| Crystal | Functional | Remark | Work of separation (WoS) [J m⁻²] |
|---|---|---|---|
| Ge2Sb2Te5(0001) on a MgAl2C2(0001) substrate, lattice match 2 | ML-r2SCAN+rVV10 | this method failed a lab check | 0.4 |
| P-6m2 WN(10-10) on P63mc InN(11-20) | ML-r2SCAN+rVV10 | this method failed a lab check | 1.6 |
| Fm-3m NaBr(100) on Fm-3m PbF2(111), fit 3 | ML-r2SCAN+rVV10 | this method failed a lab check | 0.4 |
| TaNb(110) (Fd-3m) [bcc (110)] on a Lu2SiO5(10-1) substrate | ML-r2SCAN+rVV10 | this method failed a lab check | 1.7 |
| Ti5Se4(110) on a SiC2N4(100) substrate, lattice match 2 | ML-r2SCAN+rVV10 | this method failed a lab check | 1.0 |
| t-HfO2(001) on a SrIn2P2(0001) substrate, lattice match 2 | ML-r2SCAN+rVV10 | this method failed a lab check | 0.9 |
| Pt(100) on a PdGa(100) substrate | ML-r2SCAN+rVV10 | this method failed a lab check | 3.8 |
| LaS(100) on a TbAs(100) substrate | ML-r2SCAN+rVV10 | this method failed a lab check | 1.1 |
| P6/mmm La10Si8O3(10-10) on Pmna PdP2O6(010) | ML-r2SCAN+rVV10 | this method failed a lab check | 2.2 |
| ZnP2(001) on a Pr2O2Te(103) substrate, lattice match 2 | ML-r2SCAN+rVV10 | this method failed a lab check | 0.8 |
| Sr3P4(110) on a Nd2O2Se(0001) substrate | ML-r2SCAN+rVV10 | this method failed a lab check | 0.7 |
| Ni3Sn4(20-1) on a Ce2N2Se(01-11) substrate | ML-r2SCAN+rVV10 | this method failed a lab check | 1.4 |